Surrogate-model predictions

1. monoclinic HfO2, lithium atom occupying a hafnium lattice site neighboring a zirconium atom occupying a hafnium lattice site: estimated hybrid DFT (HSE06) complex binding energy (energy cost of separating the pair) for (Li_{Hf}-Zr_{Hf})⁰ from Li_{Hf}⁰ + Zr_{Hf}⁰ 0.06 eV
2. wurtzite GaN (P63mc, No. 186), carbon atom occupying a gallium lattice site neighboring carbon in an interstitial position: ML-hybrid DFT (HSE06) complex binding energy (energy cost of separating the pair) for neutral pair from neutral constituents 3.64 eV
3. 4H-SiC (P63mc), Pd on C's site next to interstitial F: ML-predicted hybrid DFT (HSE06) complex binding energy (energy cost of separating the pair) for neutral pair from neutral constituents 2.73 eV
4. ZnGaInO4 (P2/m, No. 10), arsenic atom occupying a zinc lattice site neighboring a tungsten atom occupying an indium lattice site, an ordered alloy: ML-predicted hybrid DFT (HSE06) complex binding energy (energy cost of separating the pair) for neutral pair from neutral constituents -0.15 eV